Surrogate-model predictions

compound; space group; system; theory; remark; result
MgO; Fm-3m; Fe migration by the vacancy mechanism, rock-salt, on Mg's site, paired with a vacancy of Mg, charge 0; ML-predicted r²SCAN; -; migration barrier 2.82 eV
Cu2O; Pn-3m; C on O's site next to a vacancy of O; ML-HSE06; -; binding energy of the complex (C_O^-1 + V_O^0 -> (C_O-V_O)^-1, positive if bound) 0.2 eV
monoclinic hafnia; -; O-on-Hf antisite defect next to a Na interstitial; surrogate HSE06; -; binding energy of the complex (neutral defects, positive if bound) 3.79 eV
gallium(III) arsenide (GaAs); -; P substitutional on Ga next to a Fe interstitial; estimated HSE06; -; binding energy of the complex (P_Ga^+1 + Fe_i^0 -> (P_Ga-Fe_i)^+1, positive if bound) 0.4 eV
gallium(III) nitride (GaN); -; Cl substitutional on N next to a missing Ga atom; ML-estimated HSE06; shallow levels aren't counted; ε(0/-1) − Ev 1.56 eV
β-gallium(III) oxide; C2/m; As substitutional on Ga next to a Ni interstitial; surrogate HSE06; shallow levels aren't counted; ε(+2/+1) − Ev 2.58 eV
sinoite (disilicon dinitride oxide); -; Ca substitutional on Si next to a Ga substitutional on Si; ML-estimated HSE06; shallow levels aren't counted; ε(-2/-3) − Ev 3.34 eV
α-quartz silicon dioxide; -; F interstitial next to a native O interstitial; estimated HSE06; shallow levels aren't counted; ε(-1/-3) − Ev 5.3 eV
m-zirconium dioxide; -; Cl substitutional on O next to a Cu interstitial; ML-predicted HSE06; -; binding energy of the complex (Cl_O^0 + Cu_i^-1 -> (Cl_O-Cu_i)^-1, positive if bound) 0.69 eV
IGZO (InGaZnO4); P2/m; Ge substitutional on Ga next to a Ge substitutional on In, ordered alloy; ML-HSE06; -; binding energy of the complex (Fermi energy at the valence band edge, positive if bound) -0.32 eV
cubic yttria; Ia-3; C substitutional on O next to a Ga substitutional on Y; estimated HSE06; -; binding energy of the complex (C_O^+4 + Ga_Y^0 -> (C_O-Ga_Y)^+4, positive if bound) 2.38 eV
germanium (Ge); -; Ni interstitial next to an O interstitial; ML-estimated HSE06; -; binding energy of the complex (Fermi energy at mid-gap, positive if bound) 0.37 eV
fluorite calcium fluoride; -; F-on-Ca antisite defect next to a Lu substitutional on Ca; ML-estimated HSE06; -; binding energy of the complex (F_Ca^+2 + Lu_Ca^+1 -> (F_Ca-Lu_Ca)^+3, positive if bound) -0.32 eV
α-aluminum oxide; R-3c; Ca substitutional on Al next to a Sr substitutional on Al; estimated HSE06; shallow levels aren't counted; ε(+2/+1) − Ev 0.45 eV
aluminum nitride (AlN); -; missing Al atom next to a native N interstitial; estimated HSE06; shallow levels aren't counted; ε(+1/0) − Ev 1.67 eV
hexagonal lanthana; -; As substitutional on La next to a F substitutional on O; estimated HSE06; shallow levels aren't counted; Ec − ε(+1/-1) 1.68 eV